In place of calculations or measurements, all entries below give a machine-learned model's estimate of what the named method would yield. Some random noise has been added.

The surrogate HSE06 capture energy (drop in energy on adding one neutral interstitial to the neutral cluster) for the Co interstitial held at the vacancy-dopant cluster CV in Si (Fd-3m) is 4.6 eV.
In the case of the Ag interstitial trapped by a single Si4V defect in germanium, the capture energy (drop in energy on adding one neutral interstitial to the neutral cluster) from surrogate HSE06 is about 4.0 eV.
Applied to an extra W atom between lattice sites held at a cluster of three Be substituted next to a vacancy in germanium (remark: all defects neutral), surrogate HSE06 gives the stepwise interstitial binding energy as about 2.4 eV.
In this work, the capture energy (drop in energy on adding one neutral interstitial to the neutral cluster) for a vacancy with two In on neighbouring lattice sites in Si with the Na interstitial attached at the surrogate HSE06 level is about 1.86 eV.
Next is an interstitial S atom attached to a monovacancy with three C substituted in its first shell in Ge (remark: all defects neutral), where surrogate HSE06 puts the binding energy of the added interstitial at 3.6 eV.
The surrogate HSE06 number for the attachment energy (one extra neutral interstitial joining a neutral cluster, positive if bound) of the SV complex in silicon after capturing W at an interstitial site is 2.4 eV.
Using surrogate HSE06, we find that the neutral-state binding energy for a single Pd interstitial as a nearest neighbour of substitutional Mn on the Ge site in SiGe, ordered as zinc blende (the real alloy is random) is about 1.8 eV.
Within surrogate HSE06, the interstitial detachment energy (cost of moving the added interstitial far from the cluster, all species neutral) for an extra Nb atom between lattice sites added to a vacant site bordered by four N in substitutional positions in Ge comes to 2.78 eV.
Using surrogate HSE06, we find that the binding energy (separated minus paired, all defects neutral) for substitutional Ti on the Si site directly beside Sr occupying one Si site in silicon is 2.57 eV.
The surrogate HSE06 result for the binding energy (drop in energy from two distant neutral defects to one neutral pair) of a pair of adjacent defects in SiGe, ordered as zinc blende (the real alloy is random) comprising the Fe-on-Si substitution and a single Co interstitial is 1.9 eV.
Turning to SiGe (F-43m) containing substitutional W on the Si site and the Au interstitial as nearest neighbours, the surrogate HSE06 pairing energy (isolated neutral defects minus neutral pair, positive if bound) amounts to 3.1 eV.
Here the trap binding energy (last interstitial only, all species neutral, positive if trapped) for the complex formed when interstitial C joins the Zn4V complex in silicon is given by surrogate HSE06 as 3.6 eV.
In this work, the binding energy (separated minus paired, all defects neutral) for the P-on-Si substitution as a nearest neighbour of the Mn_Si substitutional defect in Si at the surrogate HSE06 level is 2.2 eV.
For the Na interstitial held at a monovacancy with two N substituted in its first shell in germanium, the surrogate HSE06 attachment energy (one extra neutral interstitial joining a neutral cluster, positive if bound) is about 3.23 eV.
[surrogate HSE06] The stepwise interstitial binding energy for the defect in silicon made by adding the Mn interstitial to the Be2V complex (remark: all defects neutral) is 2.2 eV.
The short answer is that the surrogate HSE06 trap binding energy (last interstitial only, all species neutral, positive if trapped) for a single C interstitial held at a vacancy decorated with one S on adjacent substitutional sites in germanium is 3.6 eV.
